Estimated by a model fitted to DFT

Within surrogate HSE06, a nearest-neighbor pair of interstitial hydrogen and yttrium on the silicon site in β-Si3N4 is found to have a fixed-charge binding energy (q = 0) of 1.46 eV.
An interstitial vanadium atom adjacent to a F-on-O substitution in baddeleyite (ZrO₂) was studied in estimated hybrid DFT (HSE06), where its binding energy E_b (isolated defects minus complex) for F_{O}¹⁺ + vanadiumᵢ¹⁺ -> (F_{O}–vanadiumᵢ)²⁺ equals -0.16 eV.